Estimates, from a fitted model

compound | ML-estimated forbidden gap [eV]
Zn0.95In0.05S (P63mc) 3.5
GaP0.8Sb0.2 1.8
KSbO2 2.9
zinc calcium sulfide (Zn0.8Ca0.2S) 3.5
gallium manganese magnesium sulfide (Ga2Mn0.5Mg0.5S4) 3.0
AgCaSeF 2.5
ordered Cu2Te0.5S2.5 1.0
In2CdTe3Se7 1.4
Si4As4Au 1.2
sodium gadolinium copper oxide (Na2Gd4Cu4O9) 2.9
LiGaGeS4 3.4
In0.53Ga0.37Al0.1P0.8As0.2 1.8
La13Ni2As3Br6O23 3.1
ScBiSeBr4 1.8
SrTb2ZnS5 2.6
cesium manganese oxide (CsMn2O5) 1.3
GeAs1.88P0.12 1.1
lithium gadolinium copper sulfide (Li2Gd4Cu4S9) 1.9
nickel cadmium oxide (Ni0.2Cd0.8O) 2.1
cesium titanium thallium sulfide (Cs2TiTl2S4) (P42/mcm) 2.3
AgSbS0.2Se1.8 1.0
lead tin selenide (Pb0.22Sn0.78Se) (Fm-3m) 0.11
cesium bismuth indium bromide (Cs3Bi1.01In0.99Br9) 2.6
Bi1.97Sn0.03Te2Se 0.29